{"compound": "amorphous HfO₂ with a HfV metal gate, with 7 O/nm² at the interface", "method": "ML-r²SCAN", "remark": "a learned potential made the glass; this method failed a lab check", "effective work function (EWF) [eV]": 3.5}
{"compound": "amorphous HfO₂ with a ZnY metal gate", "method": "ML-r²SCAN", "remark": "a learned potential made the glass; this method failed a lab check", "effective work function (EWF) [eV]": 3.3}
{"compound": "largely disordered Zr3Mo on amorphous Al2O3 with 2 O/nm² between them", "method": "ML-r²SCAN", "remark": "a learned potential made the glass; this method failed a lab check", "effective work function (EWF) [eV]": 3.6}
{"compound": "amorphous HfSiO₄ with a TiZr metal gate", "method": "ML-r²SCAN", "remark": "a learned potential made the glass; this method failed a lab check", "effective work function (EWF) [eV]": 3.9}
{"compound": "amorphous HfO₂ with an AgIr metal gate, with 2 O/nm² at the interface", "method": "ML-r²SCAN", "remark": "a learned potential made the glass; this method failed a lab check", "effective work function (EWF) [eV]": 4.8}
{"compound": "amorphous HfSiO₄ with a crystalline Ti₃AlC₄ metal gate", "method": "ML-r²SCAN", "remark": "a learned potential made the glass; this method failed a lab check", "effective work function (EWF) [eV]": 3.9}
{"compound": "amorphous HfO₂ with a MoPb metal gate, with 4.5 O/nm² at the interface", "method": "ML-r²SCAN", "remark": "a learned potential made the glass; this method failed a lab check", "effective work function (EWF) [eV]": 4.6}
{"compound": "amorphous Al₂O₃ with a crystalline Cr₃Be metal gate", "method": "ML-r²SCAN", "remark": "a learned potential made the glass; this method failed a lab check", "effective work function (EWF) [eV]": 4.2}
{"compound": "amorphous HfSiO₄ with an AuLa metal gate, with 2 O/nm² at the interface", "method": "ML-r²SCAN", "remark": "a learned potential made the glass; this method failed a lab check", "effective work function (EWF) [eV]": 3.8}
{"compound": "crystalline Ti3MoN4 on amorphous HfO2 with 4.5 O/nm² between them", "method": "ML-r²SCAN", "remark": "a learned potential made the glass; this method failed a lab check", "effective work function (EWF) [eV]": 5.1}
{"compound": "crystalline HfTa on amorphous HfSiO4", "method": "ML-r²SCAN", "remark": "a learned potential made the glass; this method failed a lab check", "effective work function (EWF) [eV]": 4.0}
{"compound": "amorphous HfO₂ with a CoTi metal gate", "method": "ML-r²SCAN", "remark": "a learned potential made the glass; this method failed a lab check", "effective work function (EWF) [eV]": 3.7}
{"compound": "amorphous ZrO₂ with a Ta₃Fe metal gate", "method": "ML-r²SCAN", "remark": "a learned potential made the glass; this method failed a lab check", "effective work function (EWF) [eV]": 3.9}
{"compound": "amorphous Al₂O₃ with a largely disordered Al₃Tl metal gate", "method": "ML-r²SCAN", "remark": "a learned potential made the glass; this method failed a lab check", "effective work function (EWF) [eV]": 3.6}
{"compound": "amorphous ZrO₂ with a crystalline MgPdN₂ metal gate, with 4.5 O/nm² at the interface", "method": "ML-r²SCAN", "remark": "a learned potential made the glass; this method failed a lab check", "effective work function (EWF) [eV]": 4.4}
{"compound": "amorphous HfO₂ with a crystalline Mo₃ZrN₄ metal gate, with 4.5 O/nm² at the interface", "method": "ML-r²SCAN", "remark": "a learned potential made the glass; this method failed a lab check", "effective work function (EWF) [eV]": 4.9}
{"compound": "amorphous SiO₂ with a CaCd metal gate", "method": "ML-r²SCAN", "remark": "a learned potential made the glass; this method failed a lab check", "effective work function (EWF) [eV]": 3.1}
{"compound": "amorphous ZrO₂ with a largely disordered AlIr metal gate", "method": "ML-r²SCAN", "remark": "a learned potential made the glass; this method failed a lab check", "effective work function (EWF) [eV]": 4.1}
{"compound": "CoMg on amorphous ZrO2 with 4.5 O/nm² between them", "method": "ML-r²SCAN", "remark": "a learned potential made the glass; this method failed a lab check", "effective work function (EWF) [eV]": 3.6}
{"compound": "Ru3Lu on amorphous HfO2 with 4.5 O/nm² between them", "method": "ML-r²SCAN", "remark": "a learned potential made the glass; this method failed a lab check", "effective work function (EWF) [eV]": 4.2}
{"compound": "amorphous HfO₂ with a crystalline W₃Tc metal gate", "method": "ML-r²SCAN", "remark": "a learned potential made the glass; this method failed a lab check", "effective work function (EWF) [eV]": 4.1}
{"compound": "amorphous Al₂O₃ with a ZnRe metal gate", "method": "ML-r²SCAN", "remark": "a learned potential made the glass; this method failed a lab check", "effective work function (EWF) [eV]": 3.9}
{"compound": "amorphous SiO₂ with a crystalline OsPt metal gate", "method": "ML-r²SCAN", "remark": "a learned potential made the glass; this method failed a lab check", "effective work function (EWF) [eV]": 5.2}
{"compound": "amorphous ZrO₂ with a crystalline Ta₃ZnC₄ metal gate, with 4.5 O/nm² at the interface", "method": "ML-r²SCAN", "remark": "a learned potential made the glass; this method failed a lab check", "effective work function (EWF) [eV]": 3.8}